Calculated results with some random noise added

{"formula": "HfZrO4", "sg": "Pc", "case": "nearest-neighbour configuration of substitutional W on the Hf site and one Sr atom in place of a host Hf atom, an ordered alloy", "xc": "approximate HSE06", "remark": "the host may rearrange around Sr_Hf–W_Hf(+3); the host may rearrange around Sr_Hf(+1)", "charge-conserving binding energy for Sr_Hf(+1) + W_Hf(+2) → Sr_Hf–W_Hf(+3) [eV]": 0.4}
{"formula": "4H-SiC", "case": "F on C's site next to P on Si's site", "xc": "approximate HSE06", "charge-neutral pair binding energy [eV]": 1.77}
{"formula": "cubic Sc2O3", "sg": "Ia-3", "case": "N on O's site next to Si on Sc's site", "xc": "approximate HSE06", "remark": "N_O–Si_Sc(+6) may not be converged; the host may rearrange around N_O–Si_Sc(+6)", "binding energy of the complex formed via N_O(+4) + Si_Sc(+1) + h⁺ → N_O–Si_Sc(+6) [eV]": 0.75}
{"formula": "In2O3", "sg": "Ia-3", "case": "mobile interstitial K with charge +1, bixbyite", "xc": "approximate r2SCAN", "migration barrier (in all three dimensions) [eV]": 1.86}
{"formula": "A-type La2O3", "case": "Hf on La's site next to a vacancy of O", "xc": "approximate HSE06", "defect-pair binding energy for Hf_La(+1) + v_O(+1) → Hf_La–v_O(+2) [eV]": -0.29}
{"formula": "ZnSe", "case": "interstitial N atoms with charge +1, zinc-blende, unpaired electrons: 2", "xc": "approximate r2SCAN", "remark": "If the spin changes on the way, to 0 unpaired electrons, the barrier in r2SCAN could be as low as 0.99 eV; If the spin changes on the way, to 0 unpaired electrons, the barrier in HSE06 could be as low as 1.06 eV; In r2SCAN, in the smaller cell, this record's own spin lies at only 0.99 eV at the highest saddle of the path with 0 unpaired electrons", "migration energy (in all three dimensions) [eV]": 1.1}
{"formula": "wurtzite GaN", "case": "single Al atom replacing Ga paired with As on the N sublattice at nearest-neighbour distance", "xc": "approximate HSE06", "stabilization energy of the pair in Al_Ga(0) + As_N(0) → Al_Ga–As_N(0) [eV]": -0.44}
{"formula": "crystalline InGaZnO4, with Ga and Zn ordered in rows", "case": "first-neighbour pair formed by a vacancy on the Zn sublattice and Sn on the Ga sublattice", "xc": "approximate HSE06", "remark": "the host may rearrange around Sn_Ga–v_Zn(+2); a lower state of Sn_Ga–v_Zn(+2) may be missing; the host may rearrange around v_Zn(+1); a lower state of v_Zn(+1) may be missing", "binding energy with the Fermi level at the valence band's top [eV]": 0.06}
{"formula": "diamond cubic Si", "case": "gold atom occupying a silicon site next to interstitial iron", "xc": "approximate HSE06", "complex binding energy for total charge +1 [eV]": 0.65}
{"formula": "zinc-blende InP", "case": "Si on the In site paired with a missing P atom", "xc": "approximate HSE06", "binding energy of the +2 complex [eV]": -0.61}
{"formula": "C", "sg": "Fd-3m", "case": "interstitial As diffusion, diamond-cubic, charge -1", "xc": "approximate r2SCAN", "remark": "The program warned of excitonic_instability at the lowest form or on the highest hop, so an electronic state may not be the lowest; At the highest saddle the closed shell isn't the lowest electronic state; If the spin changes on the way, to 2 unpaired electrons, the barrier in r2SCAN could be as low as 7.31 eV; If the spin changes on the way, to 2 unpaired electrons, the barrier in HSE06 could be as low as 7.57 eV", "hopping barrier for long-range diffusion (in all three dimensions) [eV]": 8.13}
{"formula": "W", "case": "Cr_W with a neighbouring V_W, bcc", "xc": "approximate r2SCAN", "remark": "The final single points moved r2SCAN's barrier by +0.25 eV, so it depends on the k-points, or on which electronic state a run finds", "migration energy (in all three dimensions) [eV]": 1.97}
{"formula": "monoclinic Ga2O3", "case": "S on O's site next to Zn on Ga's site", "xc": "approximate HSE06", "association energy for S_O(+2) + Zn_Ga(-1) → S_O–Zn_Ga(+1) [eV]": 0.87}
{"formula": "rock-salt MgO", "case": "nearest-neighbour pair of Sc at a site normally held by Mg and one B atom in place of a host Mg atom", "xc": "approximate HSE06", "fixed-charge binding energy (q = +2) [eV]": -0.01}
{"formula": "monoclinic HfO2", "sg": "P21/c", "case": "Y on the Hf sublattice in the first coordination shell of F occupying one O site", "xc": "approximate HSE06", "energy gain upon F_O(+1) + Y_Hf(0) → F_O–Y_Hf(+1) [eV]": 0.26}
{"formula": "θ-Al2O3", "case": "Ga replacing an Al atom paired with a V_Al vacancy", "xc": "approximate HSE06", "remark": "v_Al(+2) can rearrange into a lower defect; the host may rearrange around v_Al(+2)", "binding energy when E_F lies at the valence band's top [eV]": -0.57}
{"formula": "monoclinic ZrO2", "case": "Ga on Zr's site next to Ta on Zr's site", "xc": "approximate HSE06", "remark": "the host may rearrange around Ga_Zr–Ta_Zr(+2)", "E_C − ε(+2/+1) [eV]": 4.47}
{"formula": "Ta", "sg": "Im-3m", "case": "He migration by the interstitial mechanism, bcc", "xc": "approximate r2SCAN", "migration barrier (in all three dimensions) [eV]": 0.53}
{"formula": "h-BN", "case": "N on B's site next to a vacancy of B", "xc": "approximate HSE06", "remark": "the host may rearrange around N_B–v_B(-3); N_B–v_B(-3) may not be converged; v_B(-3) may not be converged; v_B can rearrange into a lower defect", "complex binding energy for total charge -3 [eV]": 0.75}
{"formula": "GaSb", "sg": "F-43m", "case": "Ag interstitial [+1], zinc-blende", "xc": "approximate r2SCAN", "long-range migration barrier (in all three dimensions) [eV]": 0.2}
{"formula": "zircon-type HfSiO4", "case": "Si_Hf substitutional defect in the first coordination shell of Si at a site normally held by Hf", "xc": "approximate HSE06", "remark": "some electrons of Si_Hf–Si_Hf(-4) may be the host's own; Si_Hf–Si_Hf(-4) may not be converged", "-2/-4 thermodynamic level (from VBM) [eV]": 7.4}
{"formula": "β-Si3N4", "case": "complex of B replacing a Si atom and B on the Si site", "xc": "approximate HSE06", "stabilization energy of the pair in B_Si(-1) + B_Si(0) → B_Si–B_Si(-1) [eV]": 0.35}
{"formula": "YF3", "sg": "Pnma", "case": "interstitially diffusing Fe in the 0 charge state, orthorhombic, unpaired electrons: 2", "xc": "approximate r2SCAN", "remark": "The lowest form's or the saddle's largest moves, in the smaller cell and then in HSE06, add up to over 0.8 Å, so HSE06's value is less sure", "kinetic barrier to long-range diffusion (along [0 1 0]) [eV]": 0.47}
{"formula": "zinc-blende ZnS", "case": "Zn vacancy beside Ag replacing a Zn atom", "xc": "approximate HSE06", "remark": "the host may rearrange around Ag_Zn–v_Zn(0); Ag_Zn–v_Zn can rearrange into a lower defect", "charge-conserving binding energy for Ag_Zn(0) + v_Zn(0) → Ag_Zn–v_Zn(0) [eV]": 0.18}